Formula & Space group & Method & Result \\
\hline
InMg2AgSe4 & I-42m, no. 121 & ML-r²SCAN and r²SCAN+rVV10 & clamped-ion dielectric permittivity ε(∞) 5.56 \\
Mn3GeHF6 & R-3m, no. 166 & ML-hybrid DFT (HSE06) & clamped-ion dielectric permittivity ε(∞) 2.91 \\
ZnFrF3 & Pm-3m, no. 221 & ML-DFT (r2SCAN) & ion-clamped dielectric constant (r²SCAN) 2.74 \\
Sn3WTa6O24 & P1, no. 1 & ML-hybrid DFT (HSE06) & clamped-ion dielectric permittivity ε(∞) 4.38 \\
Ba5RaO6 & C2/m & ML-DFT (r2SCAN) & clamped-ion dielectric permittivity ε(∞) 3.99 \\
IrRuY2NaH12 & R3m, no. 160 & ML-DFT (r2SCAN) & clamped-ion dielectric permittivity ε(∞) 5.09 \\
Co2Al2O7 & Fd-3m, no. 227 & ML-DFT (r2SCAN) & ion-clamped dielectric constant (r²SCAN) 10.1 \\
Zn2SiS2 & Cm & ML-HSEsol & clamped-ion dielectric permittivity ε(∞) 6.56 \\
OsCuRb2O6 & I4/mmm, no. 139 & ML-hybrid DFT (HSE06) & clamped-ion dielectric permittivity ε(∞) 5.50 \\
V2PdRa2O8 & C2/m, no. 12 & ML-hybrid DFT (HSE06) & clamped-ion dielectric permittivity ε(∞) 3.59 \\
La2O2Pd & C2/c, no. 15 & ML-DFT (r2SCAN) & clamped-ion dielectric permittivity ε(∞) 10.4 \\
KBrF6 & R-3m, no. 166 & ML-hybrid DFT (HSE06) & clamped-ion dielectric permittivity ε(∞) 2.32 \\
SrVO5As & C2/c, no. 15 & ML-r²SCAN+U and HSE06 & clamped-ion dielectric permittivity ε(∞) 3.99 \\
MgCaF4 & Cmc21, no. 36 & ML-PBE0 & clamped-ion dielectric permittivity ε(∞) 1.98 \\
Ti2I3Cl3O2 & P21, no. 4 & ML-DFT (r2SCAN) & ion-clamped dielectric constant (r²SCAN) 4.78 \\
PaOCl3 & C2/m, no. 12 & ML-hybrid DFT (HSE06) & clamped-ion dielectric permittivity ε(∞) 3.49 \\